Neural-network predictions for materials that may not exist (not calculations).

We ran ML-r²SCAN+rVV10 with HSE06 band edges on cubic TiIr3 (100) on an orthorhombic PtO2 (110) substrate (remark: this method failed a lab check) and found that its electron barrier height is 0.9 eV.